Surrogate-model predictions

ML-r2SCAN+rVV10 run on Pt₃Ge (101) [I4/mcm] on MoO₂ (101) [P4₂/mnm] finished: work of separation (WoS) = 2.1 J/m^2
ML-r2SCAN+rVV10 run on TiSi (001) [Pnma] on Y₄C₅ (010) [Pbam] finished: work of separation (WoS) = 3.9 J/m^2